{"formula": "Si8H5NiS5", "sg": "P1", "xc": "ML-r2SCAN+rVV10", "electron effective mass [m_0]": 2.6}
{"formula": "Sn4H12N6NiO2", "sg": "P21/c", "xc": "ML-r2SCAN+rVV10", "electron effective mass [m_0]": 1.1}
{"formula": "SbFe(BO₃)₂", "sg": "R-3", "xc": "ML-r²SCAN", "electron effective mass [m_0]": 16}
{"formula": "NaAsW2O8", "sg": "I-4", "xc": "ML-r²SCAN", "electron effective mass [m_0]": 2.3}
{"formula": "Sr₂AcUO₆", "sg": "P2₁/c", "xc": "ML-r2SCAN+U", "electron effective mass [m_0]": 3}
{"formula": "LiMgTeI", "sg": "R3m", "xc": "ML-r2SCAN+rVV10", "electron effective mass [m_0]": 0.4}
{"formula": "BaTa₂Mn₂ZnN₆", "sg": "P-1", "xc": "ML-r²SCAN", "electron effective mass [m_0]": 1.6}
{"formula": "Tl2Ta2(HAs5O16)(AsO4)2", "sg": "P21/m", "xc": "ML-r²SCAN", "electron effective mass [m_0]": 1.3}